Estimates from a network trained on simulations for possibly hypothetical materials.

With ML-r2SCAN meta-GGA, we obtain for AuCoIr₃NiPt₁₂Ti (space group Pmmm, #47) a predicted bandgap of 0.00 eV.